Surrogate-model predictions

At the estimated r2SCAN+rVV10 level, a CoSi (110) (P213)/VP (10-10) (P63/mmc) junction shows an interfacial work of separation of 2.69 J/m². At the estimated r2SCAN+rVV10 level, an Y2BiO2 (101) (I4/mmm)/As2SO6 (001) (P21212) junction (remark: this method failed a lab check: work of separation) shows an interfacial work of separation of 0.83 J/m². At the estimated r2SCAN+rVV10 level, a CaTi2O4 (010) (Cmcm)/VB (010) (Cmcm) junction shows an interfacial work of separation of 3.27 J/m². According to estimated r2SCAN+rVV10, a LaGa2 (0001) (P6/mmm)/Th2N2Te (102) (I4/mmm) junction (remark: this method failed a lab check: work of separation) has an interfacial work of separation of 1.29 J/m².